Rough figures, taken from calculations and perturbed at random

When La on the Hf sublattice next to the F interstitial in monoclinic HfO2 is calculated with approximate HSE06 (remark: the host may rearrange around La_Hf–F_i(+1); a lower state of La_Hf–F_i(+1) may be missing; F_i(+1) can rearrange into a lower defect; F_i can rearrange into a lower defect), the binding energy of the pair in charge state +1 is 2.86 eV.

When Al on Si's site next to Be on Si's site in 4H-SiC is calculated with approximate HSE06, the fixed-charge binding energy for Al_Si(0) + Be_Si(0) → Al_Si–Be_Si(0) is -0.11 eV.